Q: What does ML-r2SCAN meta-GGA give for BaMgSnSe4 (space group C2/c)?
A: The r²SCAN energy gap without spin-orbit interaction is 1.9 eV.

Q: What does ML-r2SCAN meta-GGA give for the Sc-Sn compound ScSn2 (space group #194)?
A: The vibrational Helmholtz free energy at 298 K is -47 meV per atom.